Estimates for ideal, clean interfaces

* CrB-type NiB (110) on an α-Pt2Si (112) substrate: ML-estimated r²SCAN+rVV10 work of interfacial separation 3.05 J m-2
* tetragonal CuInS2 (101) on a rhombohedral NaRhO2 (0001) substrate: ML-estimated r²SCAN+rVV10 work of interfacial separation 0.77 J m-2
* trigonal Sc2C (0001) on a cubic CoAl (110) substrate: ML-estimated r²SCAN+rVV10 work of interfacial separation 3.65 J m-2
* C15 ScNi2 (111) on a rhombohedral Ca2PI (0001) substrate: ML-estimated r²SCAN+rVV10 (remark: this method failed a lab check: work of separation) work of interfacial separation 0.62 J m-2
* tetragonal W5Si3 (100) on a tetragonal HfSiS (001) substrate: ML-estimated r²SCAN+rVV10 work of interfacial separation 1.32 J m-2
* P63/mmc Be(0001) on P21/c Ag2SiS3(10-1): ML-estimated r²SCAN+rVV10 (remark: this method failed a lab check: work of separation) work of interfacial separation 0.63 J m-2
* NiAs-type RhTe (10-10) on a cubic MgAl2O4 (110) substrate: ML-estimated r²SCAN+rVV10 (remark: this method failed a lab check: work of separation) work of interfacial separation 0.67 J m-2
* trigonal PtSe2 (0001) on a tetragonal CuAl2 (110) substrate: ML-estimated r²SCAN+rVV10 work of interfacial separation 0.76 J m-2
* B2 TiRe (110) on a hexagonal Re (10-10) substrate: ML-estimated r²SCAN+rVV10 work of interfacial separation 5.89 J m-2
* hexagonal TaS2 (0001) on a monoclinic TiS3 (001) substrate: ML-estimated r²SCAN+rVV10 (remark: this method failed a lab check: work of separation) work of interfacial separation 0.33 J m-2
* scheelite CaWO4 (112) on a tetragonal ZnCN2 (110) substrate: ML-estimated r²SCAN+rVV10 work of interfacial separation 0.57 J m-2
* cubic LuRh2 (110) on a rhombohedral NaInS2 (10-14) substrate: ML-estimated r²SCAN+rVV10 (remark: this method failed a lab check: work of separation) work of interfacial separation 1.71 J m-2